Estimates for ideal, clean interfaces

crystal	theory	remark	result
Sn(100) on Si-ended Mo3Si(110) (A15 structure)	ML-r2SCAN+rVV10	this method has passed no lab check, and failed one on pairs that react	work of separation (WoS) 1.48 J/m^2
film of rock-salt HoAs(100) on ZrSi2-type HfGe2(010)	ML-r2SCAN+rVV10	-	work of interfacial separation 1.53 J/m^2
film of tetragonal TiAl(101) on rhombohedral B13C2(0001)	ML-r2SCAN+rVV10	-	work of interfacial separation 4.49 J/m^2
film of rhombohedral Ni3Se2(01-12) on cubic Fe(110)	ML-r2SCAN+rVV10	-	work of interfacial separation 2.38 J/m^2
Pm-3n V3Sb(110) on Fm-3m YSe(100)	ML-r2SCAN+rVV10	-	work of interfacial separation 2.53 J/m^2
film of fcc Rh(100) on tetragonal SrO2(001)	ML-r2SCAN+rVV10	this method failed a lab check: work of separation	work of interfacial separation 2.38 J/m^2
P4/mmm FePd(001) on Cmcm BaPdS2(010)	ML-r2SCAN+rVV10	this method failed a lab check: work of separation	work of interfacial separation 1.75 J/m^2
I4/mmm Pt2Si(101) on Pm-3m PdCu3(111)	ML-r2SCAN+rVV10	-	work of interfacial separation 3.01 J/m^2
film of cubic YH2(111) on tetragonal Ni2B(211)	ML-r2SCAN+rVV10	-	work of interfacial separation 2.62 J/m^2
CuAu(101) on ZrSi2(001) (C49 structure)	ML-r2SCAN+rVV10	this method has passed no lab check, and failed one on pairs that react	work of separation (WoS) 2.59 J/m^2
R-3m Bi(0001) on Fm-3m Ni(110)	ML-r2SCAN+rVV10	-	work of interfacial separation 2.04 J/m^2
film of orthorhombic ScSi(010) on cementite-type Cr3C(010)	ML-r2SCAN+rVV10	-	work of interfacial separation 3.6 J/m^2
film of tetragonal TiAl3(112) on cubic NiAl(110)	ML-r2SCAN+rVV10	-	work of interfacial separation 2.98 J/m^2
film of orthorhombic TlI(111) on hexagonal InGaO3(10-12)	ML-r2SCAN+rVV10	-	work of interfacial separation 0.56 J/m^2
film of trigonal Ta2C(10-10) on trigonal Ti3O(0001)	ML-r2SCAN+rVV10	-	work of interfacial separation 7.46 J/m^2
I41/amd Mo2N(001) on Cmcm InI(010)	ML-r2SCAN+rVV10	this method failed a lab check: work of separation	work of interfacial separation 1.1 J/m^2
Fd-3m Pd13Te3(111) on F-43m BN(111)A	ML-r2SCAN+rVV10	this method failed a lab check: work of separation	work of interfacial separation 2.06 J/m^2
film of cubic Mo3Si(111) on hexagonal Hf3Al3C5(0001)	ML-r2SCAN+rVV10	-	work of interfacial separation 3.8 J/m^2
film of tetragonal TlInSe2(100) on tetragonal BaO2(110)	ML-r2SCAN+rVV10	-	work of interfacial separation 0.27 J/m^2
Be(0001) on CaTiO3(100) (orthorhombic perovskite structure)	ML-r2SCAN+rVV10	this method failed a lab check: a work of adhesion's change between two substrates	work of separation (WoS) 1.06 J/m^2
film of CsCl-type NdHg(111) on cubic GaP(110)	ML-r2SCAN+rVV10	this method failed a lab check: work of separation	work of interfacial separation 1.65 J/m^2
film of cubic Nb3Pt(100) on tetragonal Hf2Ge(101)	ML-r2SCAN+rVV10	-	work of interfacial separation 4.11 J/m^2
film of rhombohedral Sb(0001) on hexagonal Ti5Si3(0001)	ML-r2SCAN+rVV10	-	work of interfacial separation 2.15 J/m^2
film of body-centered tetragonal In(101) on tetragonal Sn(110)	ML-r2SCAN+rVV10	-	work of interfacial separation 1.07 J/m^2
P6/mmm ScB2(10-11) on Fm-3m Cu(100)	ML-r2SCAN+rVV10	-	work of interfacial separation 3.1 J/m^2
film of B2 TbMg(110) on hexagonal TaB2(10-11)	ML-r2SCAN+rVV10	-	work of interfacial separation 2.71 J/m^2
Pm-3m TiRe(110) on Pnma LaFeO3(100)	ML-r2SCAN+rVV10	this method failed a lab check: work of separation	work of interfacial separation 2.92 J/m^2
Fd-3m Bi2Sn2O7(110) on P63/mmc LiO(11-20)	ML-r2SCAN+rVV10	-	work of interfacial separation 0.86 J/m^2
film of tetragonal Ir3Si(001) on cubic PbTe(100)	ML-r2SCAN+rVV10	this method failed a lab check: work of separation	work of interfacial separation 2.17 J/m^2
Cmc21 MoP2(010) on P-3m1 MgBr2(0001)	ML-r2SCAN+rVV10	this method failed a lab check: work of separation	work of interfacial separation 0.21 J/m^2
film of antifluorite Rh2P(110) on cubic SrTiO3(110)	ML-r2SCAN+rVV10	this method failed a lab check: work of separation	work of interfacial separation 1.19 J/m^2
film of hexagonal LaZn5(10-10) on tetragonal YSi2(001)	ML-r2SCAN+rVV10	-	work of interfacial separation 2.61 J/m^2